Surrogate-model predictions for materials that may not exist (not simulated directly)

Compound	Theory	Remark	E_form [eV atom⁻¹]
amorphous iron-cobalt-boron (52 at.% Fe, 11 at.% Co and 37 at.% B)	ML-r²SCAN	a learned potential made the glass	-0.04
amorphous Te89La11 oxide	ML-r2SCAN+rVV10	a learned potential made the glass	-1.37
melt-quenched amorphous Ti13.3Al9.8Si6.3Hf5.6O65	ML-r2SCAN+rVV10	a learned potential made the glass	-3.27
amorphous Fe54Co16B30	ML-r²SCAN	a learned potential made the glass	-0.02
amorphous Y62Sn15Te23	ML-r2SCAN+rVV10	a learned potential made the glass	-0.84
melt-quenched amorphous germanium-arsenic-antimony-selenium (3 at.% Ge, 20 at.% As, 4 at.% Sb and 73 at.% Se)	ML-r2SCAN+rVV10	a learned potential made the glass	-0.02
melt-quenched amorphous indium-selenium (47 at.% In and 53 at.% Se)	ML-r2SCAN+rVV10	a learned potential made the glass	-0.54
amorphous Co67B24Fe3C6	ML-r²SCAN	a learned potential made the glass	0.07
amorphous Y38In38Ni24 oxide	ML-r2SCAN+rVV10	a learned potential made the glass	-2.57
melt-quenched amorphous Al36.9Y7.6O33.3N22.2	ML-r2SCAN+rVV10	a learned potential made the glass	-2.52
melt-quenched amorphous La33.2Bi6.8O60	ML-r2SCAN+rVV10	a learned potential made the glass	-3.24
melt-quenched amorphous arsenic-antimony-tellurium (40 at.% As, 21 at.% Sb and 39 at.% Te)	ML-r2SCAN+rVV10	a learned potential made the glass	0.09
amorphous Si60B15Ti15Fe10 at 2.080 g/cm³	ML-r2SCAN+rVV10	a learned potential made the glass	0.10
melt-quenched amorphous arsenic-tellurium-selenium (19 at.% As, 29 at.% Te and 52 at.% Se)	ML-r2SCAN+rVV10	a learned potential made the glass	0.05
melt-quenched amorphous Si21.6Ge9.5Al2.7O66.2	ML-r2SCAN+rVV10	a learned potential made the glass	-2.62
amorphous As47Ca25Se20Te8	ML-r2SCAN+rVV10	a learned potential made the glass	-0.61
melt-quenched amorphous La24.3Hf6.7Sn6.4O62.6	ML-r2SCAN+rVV10	a learned potential made the glass	-3.39
melt-quenched amorphous aluminum-gallium-nitrogen-hydrogen (67 at.% Al, 10 at.% Ga, 13 at.% N and 10 at.% H, 2.339 g/cm3)	ML-r2SCAN+rVV10	a learned potential made the glass	-0.16
melt-quenched amorphous Si17.9Sr12.9Al8.2O61	ML-r2SCAN+rVV10	a learned potential made the glass	-3.20
melt-quenched amorphous In25.3Ga9.1Zn7O58.6	ML-r2SCAN+rVV10	a learned potential made the glass	-1.79
melt-quenched amorphous hafnium-germanium-arsenic-selenium (13 at.% Hf, 49 at.% Ge, 6 at.% As and 32 at.% Se)	ML-r2SCAN+rVV10	a learned potential made the glass	-0.30
amorphous Zr82La12Sc6 oxide	ML-r2SCAN+rVV10	a learned potential made the glass	-3.70
amorphous As57Te26Se17	ML-r2SCAN+rVV10	a learned potential made the glass	0.09
melt-quenched amorphous Ti28.5La5.8O65.7	ML-r2SCAN+rVV10	a learned potential made the glass	-3.43
amorphous Ge33In6S61	ML-r2SCAN+rVV10	a learned potential made the glass	-0.30
melt-quenched amorphous Al21.3Si7.5Hf5.2La3.4O62.5	ML-r2SCAN+rVV10	a learned potential made the glass	-3.30
melt-quenched amorphous W15.8Ta10.5O73.7	ML-r2SCAN+rVV10	a learned potential made the glass	-2.51
melt-quenched amorphous In30.2Ga4Zn3.6Si2.4O59.8	ML-r2SCAN+rVV10	a learned potential made the glass	-1.87
amorphous iron-cobalt-yttrium (57 at.% Fe, 23 at.% Co and 20 at.% Y)	ML-r²SCAN	a learned potential made the glass	0.07
melt-quenched amorphous Ta22Si9.4O57.6N11	ML-r2SCAN+rVV10	a learned potential made the glass	-2.69
amorphous nickel-yttrium-iron-boron (73 at.% Ni, 11 at.% Y, 10 at.% Fe and 6 at.% B)	ML-r²SCAN	a learned potential made the glass	-0.09
melt-quenched amorphous Al19.2Hf10.2La6.4Si1.9O62.4	ML-r2SCAN+rVV10	a learned potential made the glass	-3.47